Estimated by a model fitted to DFT

The fluorine-copper pair (Fᵢ–Cu_La) in hexagonal La₂O₃ was studied in estimated hybrid DFT (HSE06), where its pairing energy (neutral pair from neutral constituents, positive if bound) equals 1.01 eV.